{"formula": "BaPd3Mo4O12", "sg": "Im-3", "xc": "ML-DFT (r2SCAN)", "bare conduction-electron plasma energy E_p [eV]": 2.07}